Formula & Symmetry & Case & Functional & Remark & Result \\
\hline
ordered Cs0.5Li0.5Cl & C2/c, No. 15 & Ga_Cs defect, Δμ at the growth limit of lowest defect ΔHf & ML-r2SCAN+rVV10 with HSE06 band edges & further charges may be stable & E_form (EF at midgap) 1.9 eV \\
C13H8BrN3O & P-1 & - & ML-HSE06 & - & estimated bandgap energy 3.1 eV \\
As1 Cu1 Ga2 S2 & I-4m2, No. 119 & Zn_Ga defect & ML-r2SCAN with HSE06 band edges & further charges may be stable & charge-state transition level (0/-) referenced to the VBM 0.0 eV \\
Mg3 Pd4 Ti1 & P4/mmm, No. 123 & - & ML-r2SCAN & - & intraband plasma frequency 4.7 eV \\
C26H34O8 & P1, No. 1 & - & ML-HSE06 & without LO-TO splitting & top zone-centre optical mode 3247 1/cm \\
Cd0.6875Zn0.3125Se/Ga0.625Al0.375Sb heterojunction grown on InAs(001) & - & - & ML-HSE06+SOC & this method failed a lab check & conduction-band offset (Al0.375Ga0.625Sb minus Zn0.3125Cd0.6875Se) 0.9 eV \\
CaAl2SnN4 & Pmn21 & - & ML-r2SCAN & - & total (electronic + ionic) dielectric constant 10 \\
crystalline Zr3Ir on amorphous HfSiO4 with 7 O/nm² between them & - & - & ML-r2SCAN & a learned potential made the glass; this method failed a lab check & metal gate effective work function 3.9 eV \\
CaPbHfO5 & C2/c & - & ML-r2SCAN & - & high-frequency dielectric constant 4.2 \\
ordered Sr1.5Ca0.5V3PoO10 & P2_1, No. 4 & - & ML-r2SCAN+U+rVV10 & - & effective mass (holes) 9 mₑ \\
In0.125Ga0.875As0.1875Sb0.8125/Ga0.375In0.625As heterojunction grown on GaSb(001) & - & - & ML-HSE06+SOC & this method failed a lab check & valence-band offset (In0.125Ga0.875As0.1875Sb0.8125 minus In0.625Ga0.375As) 0.4 eV \\
H2 O5 Sr3 V2 & Immm, No. 71 & evaluated at temperature T = 300 K & ML-r2SCAN & - & isotope-pure lattice thermal conductivity (LTC) 8 W/(m·K) \\
In2 Ir1 Nb4 O20 Sr6 & P4/mmm, No. 123 & neutral V_O defect, μ_O at the O-rich limit & ML-PBEsol & - & defect formation energy 4.1 eV \\
Ba3 Pd1 Zn3 & C2/m, No. 12 & - & ML-r2SCAN & - & intraband plasma frequency 2.4 eV \\
Fe on a GaP(001) substrate & - & - & ML-r2SCAN & - & interfacial energy σ 3.2 J/m² \\
SrSe & Fm-3m & neutral Se vacancy, Se-rich & ML-r2SCAN+rVV10 & - & defect formation energy 5.3 eV \\